# Surrogate-model predictions for materials that may not exist

With ML-r2SCAN+rVV10, we obtain for Li3Mn3Sb2 (space group Cm) a modulus of rigidity of 29.5 GPa.
Calculations on Al3Cu2NiY2 (space group C2221, orthorhombic) with ML-r²SCAN yield a modulus of rigidity of 53 GPa.
With ML-r²SCAN, we obtain for CuH3O7STb (space group Pnma, orthorhombic) a modulus of rigidity of 38.5 GPa.
Calculations on La2PSe (space group R-3m, rhombohedral) with ML-r²SCAN yield a modulus of rigidity of 43.0 GPa.